AlxGa1−xSb (x = 0.4375)/Al0.0625Ga0.9375As0.75Sb0.25 heterojunction on a (001) AlAs0.375Sb0.625 substrate by ML-HSE06 + spin-orbit coupling (remark: this method failed a lab check) -> VBM of Al0.4375Ga0.5625Sb relative to Al0.0625Ga0.9375As0.75Sb0.25 0.20 eV
InxAl1−xSb (x = 0.1875)/In0.625Al0.375As0.5Sb0.5 heterojunction on a (001) GaSb substrate by ML-HSE06 + spin-orbit coupling (remark: this method failed a lab check) -> VBM of In0.1875Al0.8125Sb relative to In0.625Al0.375As0.5Sb0.5 0.14 eV
ZnxMg1−xTe (x = 0.3125)/In0.1875Al0.8125As0.25Sb0.75 heterojunction on a (001) GaSb substrate by ML-HSE06 + spin-orbit coupling (remark: this method failed a lab check) -> VBM of Zn0.3125Mg0.6875Te relative to In0.1875Al0.8125As0.25Sb0.75 -0.82 eV
AlxGa1−xSb (x = 0.9375)/InxAl1−xP (x = 0.3125) heterojunction on a (001) GaSb substrate by ML-HSE06 + spin-orbit coupling (remark: this method failed a lab check) -> VBM of Al0.9375Ga0.0625Sb relative to In0.3125Al0.6875P 0.56 eV
InxGa1−xAs (x = 0.625)/GaAs1−xSbx (x = 0.6875) heterojunction on a (001) GaSb substrate by ML-HSE06 + spin-orbit coupling (remark: this method failed a lab check) -> VBM of In0.625Ga0.375As relative to GaAs0.3125Sb0.6875 -0.37 eV
AlxGa1−xAs (x = 0.25)/In0.0625Al0.25Ga0.6875P heterojunction on a (001) GaAs substrate by ML-HSE06 + spin-orbit coupling (remark: this method failed a lab check) -> VBM of Al0.25Ga0.75As relative to In0.0625Al0.25Ga0.6875P 0.32 eV
InAs/InxAl1−xAs (x = 0.6875) heterojunction on a (001) InP substrate by ML-HSE06 + spin-orbit coupling (remark: this method failed a lab check) -> VBM of InAs relative to In0.6875Al0.3125As 0.25 eV
InP1−xSbx (x = 0.25)/GaSb heterojunction on a (001) GaSb substrate by ML-HSE06 + spin-orbit coupling (remark: this method failed a lab check) -> VBM of InP0.75Sb0.25 relative to GaSb -0.50 eV